Output of a DFT surrogate for known or invented materials.

* Ba18 Cr3 Ni8 Pt13 (No. 163): ML-DFT-r2SCAN maximum Drude plasma frequency 1.61 eV
* RaAlH5 (Pna21): ML-DFT-r2SCAN maximum k_t² 4.42 %
* Br1 Nd3 S8 Si2 (No. 15): ML-r²SCAN shifted to the HSE06 gap lowest photon energy with direct absorption coefficient α_dir ≥ 10 μm⁻¹ 4.21 eV
* ordered BeSn₀.₅Si₀.₅As₂ (No. 82), gallium atom occupying a tin lattice site (Ga_Sn): ML-r²SCAN, against HSE06's band edges distance of the deepest charge transition level from the closer band edge 0.103 eV
* Ag4 Au2 B3 Ni3 Sc1 (No. 1): ML-DFT-r2SCAN imaginary part of the interband dielectric function at 1.5 eV 23.8
* YMoZr (C2/m): ML-DFT-r2SCAN longitudinal speed of sound 4.54 km s⁻¹
* ordered RaLaTiAl₀.₁₂₅Ga₀.₈₇₅O₆ (No. 15): ML-DFT-r2SCAN cell volume per atom 12.8 Å³ per atom
* Mg1 Mn1 Pt6 (No. 123): ML-DFT-r2SCAN (remark: probably metallic, and in good metals electrons carry most of the heat) κL,min 0.815 W m⁻¹ K⁻¹
* Ce2NiO2 (C2/m): ML-DFT-r2SCAN imaginary part of the interband dielectric function at 0.75 eV 20.0
* Ag1 F11 Ge1 Pb1 (No. 72): ML-r²SCAN+rVV10 estimated direct-gap volume deformation potential aV -0.10 eV
* Co4 Hf4 Si7 (No. 139): ML-DFT-r2SCAN solar energy absorption of an opaque layer 47.6 %
* Ca4Be8SbAs4P3 (P-3m1): ML-r²SCAN shifted to the HSE06 gap refractive index n in the crystallographic c direction at λ = 589 nm 3.35
* B6 Ir8 Zn15 (No. 225): ML-DFT-r2SCAN saturation magnetic polarisation Js 0.026 T
* Au1 Nb1 S4 (No. 2): ML-r²SCAN and r²SCAN+rVV10 ionic part of the relative permittivity 1.79
* NiIrGa (P42/mmc): ML-DFT-r2SCAN sound velocity vT (shear mode) 2.54 km s⁻¹
* MgIn15Ni2Ag18 (R-3m): ML-DFT-r2SCAN imaginary part of the interband dielectric function at 5 eV 3.02
* sodium chloride (100)/calcium selenide (100) stack: ML-r²SCAN+rVV10 interfacial dipole -0.47 eV
* As3 Ca2 Mg6 P3 Sr1 (No. 15): ML-r²SCAN+rVV10 shifted to the HSE06 gap ideal solar cell efficiency for a 0.5 μm thick absorber with direct absorption only 11.6 %
* Ga1 O3 Y1 (No. 62): ML-DFT-r2SCAN bandgap pressure coefficient αP 63 meV/GPa
* Ag5 Bi1 Ca6 (No. 65): ML-DFT-r2SCAN imaginary part of the interband dielectric function at 1.25 eV 17.6
* Li1 S2 Y1 (No. 113): ML-r²SCAN shifted to the HSE06 gap optical anisotropy Δn in the long-wavelength limit 0.027
* Mg1 Nb2 O6 (No. 143), oxygen interstitial (Oᵢ), defect formation energy minimized over growth conditions: ML-r²SCAN with HSE06 band edges (remark: further charges may be stable) energy of formation for net charge 0 with the electron chemical potential at the VBM 2.58 eV
* La3 Se2 Ti1 (No. 1): ML-r²SCAN+rVV10 worst-axis resistivity scaling figure of merit ρ0 × λ 92 ×10⁻¹⁶ Ω m²
* Cs2CeUTe6 (Fm-3m): ML-r²SCAN+rVV10 shifted to the HSE06 gap ideal solar cell efficiency for a 0.5 μm thick absorber with direct absorption only 17.0 %